Neither calculated nor measured, every value below is a machine-learned model's estimate of what the named method would find. Some random noise has been added.

For the Ca(111)/Al-ended V2AlC(0001) (211 MAX structure) interface with 9.6 atoms of F per square nanometre (remark: not checked against measurements), surrogate r2SCAN gives the relaxed separation energy per unit area as 1.4 J/m2.
Evaluating the relaxed interfacial work of separation for Cr(110) on B-ended ScB2(11-21) (aluminium diboride structure) with 1.1e15 atoms/cm² of N trapped beneath the film (remark: this method has passed no lab check, and failed one on pairs that react) with surrogate r2SCAN+rVV10 gives 3.4 J/m².
In the surrogate HSE06 description of Bi occupying one Ge site and a single Pt interstitial side by side in germanium, the pair dissociation energy (energy needed to split the neutral pair into isolated neutral defects) is 0.4 eV.
Note on a substitutional Sb atom where Zr2Si meets SiGe(001) (remark: an idealized interface): minimum segregation energy (interface minus semiconductor interior, at the most favourable site) with surrogate r2SCAN is about -2.00 eV.
We report the surrogate r2SCAN dopant segregation energy (positive if the dopant prefers the semiconductor interior to every interface site) for an interstitial H atom at the junction of In and Ge(110) (remark: an idealized interface) as -0.9 eV.
The entry for the 1NN complex of interstitial C with H substituting for O in wurtzite BeO records the surrogate HSE06 binding energy (separated minus paired, all defects neutral) as 2.6 eV.
[surrogate HSE06] The pair stabilization energy (energy saved by combining two neutral defects into a neutral complex) for the Sb-on-Ge substitution paired with one Ni atom in place of a host Si atom at nearest-neighbour distance in SiGe, ordered as zinc blende (the real alloy is random) is 1.5 eV.
Surrogate r2SCAN predicts the segregation energy (dopant energy at the best interface site minus that inside the semiconductor) for one C atom in an interstitial position at the buried interface of NiGe-covered Si(001) (remark: an idealized interface) to be -2.5 eV.
The surrogate r2SCAN value of the work of separation (relaxed separated slabs minus the joined interface, per unit area, with the impurity on its preferred side) for a layer of W(110) on a substrate of Mo-ended CuAl2-type Mo2B(001) with Cr at 0.56 monolayer coverage sandwiched between them (remark: not checked against measurements) is about 4.6 J/m².
For Ir(111) on baddeleyite-type HfO2(111) with 0.53 ML of B trapped beneath the film (remark: not checked against measurements), the separation energy per unit area (after relaxation, impurity kept on the side that minimizes the energy) expected from surrogate r2SCAN is 1.4 J/m2.
Checked the surrogate HSE06 neutral binding energy (referenced to the two isolated neutral defects, positive if pairing is favoured) for Fe at a site normally held by Cu adjacent to the Cu monovacancy in cuprite Cu2O and got 1.8 eV.
